{"formula": "amorphous Zn36In34Ga16Zr14 oxide", "xc": "ML-r2SCAN+rVV10", "remark": "a learned potential made the glass", "Young's modulus [GPa]": 106}